Estimated by a model fitted to DFT

| Crystal | Theory | Remark | W_sep [J/m^2] |
|---|---|---|---|
| P63/mmc Ru(0001) on R-3 CaSnO3(0001) | estimated r2SCAN+rVV10 | this method failed a lab check: work of separation | 0.81 |
| I4/mmm TiGa3(001) on Fm-3m Yb(100) | estimated r2SCAN+rVV10 | - | 2.33 |
| Zr(10-11) deposited on Ir(110) | estimated r2SCAN+rVV10 | - | 6.26 |
| Ti3SiC2(10-12) deposited on Ag2BaGeS4(110) | estimated r2SCAN+rVV10 | this method failed a lab check: work of separation | 1.58 |
| SiC(100) (F-43m) deposited on BiOI(001) | estimated r2SCAN+rVV10 | - | 0.49 |
| Pm-3m SrHg(110) on P-43m Cu3VSe4(110) | estimated r2SCAN+rVV10 | this method failed a lab check: work of separation | 1.52 |
| Tm(10-10) deposited on HfSiS(001) | estimated r2SCAN+rVV10 | - | 1.97 |
| MgAl2C2(0001) deposited on hexagonal Si3N4(11-20) | estimated r2SCAN+rVV10 | - | 1.5 |
| Fm-3m TaN(100) on Pm-3m TbMg(100) | estimated r2SCAN+rVV10 | - | 2.54 |
| R-3m PtCoO2(0001) on Pm-3m TmIn3(100) | estimated r2SCAN+rVV10 | - | 4.82 |
| Ni3N(11-21) deposited on Ca2Sn(001) | estimated r2SCAN+rVV10 | this method failed a lab check: work of separation | 2.25 |
| Ta(110) deposited on Hf2S(10-10) | estimated r2SCAN+rVV10 | - | 3.22 |
| BaNb4O6(100) deposited on NbO(100) | estimated r2SCAN+rVV10 | - | 5.09 |
| P4/nmm CuMnAs(100) on F-43m CdSe(100) | estimated r2SCAN+rVV10 | this method failed a lab check: work of separation | 1.19 |
| AuSn(10-10) deposited on Zr(10-10) | estimated r2SCAN+rVV10 | - | 2.85 |
| interface between Os(0001) and calcium hexaboride-structured YB6(111) | estimated r2SCAN+rVV10 | this method has passed no lab check, and failed one on pairs that react | 3.5 |
| PrH2(110) deposited on TaRu(110) | estimated r2SCAN+rVV10 | - | 2.48 |
| CoAl(110) deposited on CaTiO3(010) | estimated r2SCAN+rVV10 | this method failed a lab check: work of separation | 1.55 |
| MnAl(001) deposited on Re(10-10) | estimated r2SCAN+rVV10 | - | 4.75 |
| P63/mmc Ti(10-11) on R-3m Ti8C5(01-15) | estimated r2SCAN+rVV10 | - | 4.44 |
| Ama2 Sr2GeSe4(010) on Cmc21 K2S3(100) | estimated r2SCAN+rVV10 | - | 0.76 |
| BeTe(100) deposited on Rb2O(111) | estimated r2SCAN+rVV10 | - | 0.52 |
| interface between Sr(111) and YB-terminated aluminium diboride-structured YB2(11−21) | estimated r2SCAN+rVV10 | this method has passed no lab check, and failed one on pairs that react | 1.64 |
| K(110) on CaSnO3(001) (orthorhombic perovskite structure) | estimated r2SCAN+rVV10 | this method failed a lab check: a work of adhesion's change between two substrates | 1.11 |
| Li2Te(110) deposited on BiO2(11-1) | estimated r2SCAN+rVV10 | - | 1.07 |
| interface between V(110) and Sr-terminated cubic perovskite-structured SrMoO3(001) | estimated r2SCAN+rVV10 | this method has passed no lab check, and failed one on pairs that react | 1.79 |
| P63/mmc TiSe(10-10) on Fd-3m Ge(111) | estimated r2SCAN+rVV10 | this method failed a lab check: work of separation | 1.25 |
| interface between Pb(001) and rock salt-structured NbC(110) | estimated r2SCAN+rVV10 | this method has passed no lab check, and failed one on pairs that react | 1.86 |
| HfRu(100) deposited on KI(100) | estimated r2SCAN+rVV10 | this method failed a lab check: work of separation | 0.87 |
| I4/mmm CaO2(001) on C2/c GdNbO4(010) | estimated r2SCAN+rVV10 | - | 0.61 |
| NdGa2(10-12) deposited on GaP(110) | estimated r2SCAN+rVV10 | this method failed a lab check: work of separation | 1.61 |
| P-3m1 La2O3(0001) on R-3m Ba2NF(0001) | estimated r2SCAN+rVV10 | - | 0.94 |